Crystal & Symmetry & Case & Method & Remark & (0/1-) level's depth below the conduction band minimum [eV] \\
\hline
BaZn2Si2S7 & Cmcm & Si vacancy & ML-r²SCAN with HSE06 band edges & further charges may be stable & 1.89 \\
zinc oxide & P6_3mc, #186 & phosphorus at the oxygen position & ML-r²SCAN with HSE06 band edges & further charges may be stable & 0.80 \\
GeO6Se2 & P2_1/c, #14 & hydrogen at the oxygen position & ML-DFT-HSE06 & further charges may be stable & 1.78 \\
Ni2MgGeO4 & I-4 & N on O's site & ML-DFT-HSE06 & further charges may be stable & 1.12 \\
Mo2S3Se & P3m1, #156 & titanium at the molybdenum position & ML-r²SCAN+rVV10 with HSE06 band edges & further charges may be stable & 1.04 \\
MgSnSb2 & I-42d & Nb on Sn's site & ML-DD-RSH-CAM & further charges may be stable & 0.34 \\
Au6CdHgO2S6Y2 & P1, #1 & lithium at the cadmium position & ML-DFT-HSE06 & further charges may be stable & 1.70 \\
Mg32OTe31 & P-43m, #215 & magnesium-on-tellurium antisite defect & ML-r²SCAN with HSE06 band edges & further charges may be stable & 0.28 \\
Ca3TeO6 & P21/c & C on O's site & ML-r²SCAN with HSE06 band edges & further charges may be stable & 1.77 \\
GdN2Sc & Pmc2_1, #26 & boron at the nitrogen position & ML-r²SCAN with HSE06 band edges & further charges may be stable & 0.52 \\
Ba5GeS6 & C2/m, #12 & chlorine at the sulfur position & ML-DFT-HSE06 & further charges may be stable & 0.09 \\
Ag2S2SiTe & Imm2, #44 & missing silver atom & ML-DFT-HSE06 & further charges may be stable & 1.48 \\
Cu2MgO3 & Imm2, #44 & nitrogen at the oxygen position & ML-r²SCAN with HSE06 band edges & further charges may be stable & 1.10 \\
Pd3Rb2Se4 & Fddd, #70 & nitrogen at the selenium position & ML-r²SCAN+rVV10 with HSE06 band edges & further charges may be stable & 0.57 \\
molybdenum ditelluride & P-6m2, #187 & niobium at the molybdenum position & ML-DFT-HSE06 & further charges may be stable & 1.06 \\
calcium silicon nitride & Pbca, #61 & europium at the calcium position & ML-DFT-HSE06 & further charges may be stable & 0.76 \\